At the ML-r2SCAN meta-GGA level, Li18Cd11Sn9AsHS39 (space group P1, #1) shows an ion-clamped dielectric constant (r²SCAN) of 4.73.